Estimates for ideal, clean interfaces

ML-predicted r²SCAN+rVV10 run on ZrAl₃(001) on RbTbSe₂(10-11) (remark: this method failed a lab check: work of separation) finished: separation work = 0.63 J m⁻²
ML-predicted r²SCAN+rVV10 run on CuPd(110) on LiTaO3(11−20) (lithium niobate structure) (remark: this method failed a lab check: a work of adhesion's change between two substrates) finished: ideal work of separation (W_sep) = 1 J m⁻²
ML-predicted r²SCAN+rVV10 run on P213 PdGa(110) on P2/c MgWO4(010) (remark: this method failed a lab check: work of separation) finished: separation work = 0.61 J m⁻²
ML-predicted r²SCAN+rVV10 run on Pm-3m LiTl(100) on P63/mmc YSF(0001) (remark: this method failed a lab check: work of separation) finished: separation work = 1.09 J m⁻²
ML-predicted r²SCAN+rVV10 run on Ni₃Ge(100) on Ag₂ZnSnS₄(001) (remark: this method failed a lab check: work of separation) finished: separation work = 3 J m⁻²
ML-predicted r²SCAN+rVV10 run on ZrPtGe(101) on Ag(111) finished: separation work = 2.29 J m⁻²
ML-predicted r²SCAN+rVV10 run on P21/m ZrTe3(001) on Pnma SrSnO3(001) (remark: this method failed a lab check: work of separation) finished: separation work = 0.4 J m⁻²
ML-predicted r²SCAN+rVV10 run on Ag₂O₃(110) on ScAlN₂(010) [wurtzite (10-10)] finished: separation work = 3.46 J m⁻²
ML-predicted r²SCAN+rVV10 run on ScS(100) on HfMo₂(100) finished: separation work = 2.72 J m⁻²
ML-predicted r²SCAN+rVV10 run on Fm-3m Al(100) on Pm-3m TiRe(111) finished: separation work = 4.87 J m⁻²
ML-predicted r²SCAN+rVV10 run on Ir₂P(100) on ScPdSb(100) (remark: this method failed a lab check: work of separation) finished: separation work = 3.35 J m⁻²
ML-predicted r²SCAN+rVV10 run on Fm-3m GdSb(100) on Pm-3m HoHg(110) finished: separation work = 1.76 J m⁻²
ML-predicted r²SCAN+rVV10 run on Li(111) on SrCuAs(0001) (remark: this method failed a lab check: work of separation) finished: separation work = 1.27 J m⁻²
ML-predicted r²SCAN+rVV10 run on KCl(100) on CdTe(110) finished: separation work = 0.23 J m⁻²
ML-predicted r²SCAN+rVV10 run on Fm-3m Au(110) on R-3m LaCuO2(01-12) (remark: this method failed a lab check: work of separation) finished: separation work = 1.08 J m⁻²
ML-predicted r²SCAN+rVV10 run on TaN(11-20) [P-62m] on LaOS(201) (remark: this method failed a lab check: work of separation) finished: separation work = 1.23 J m⁻²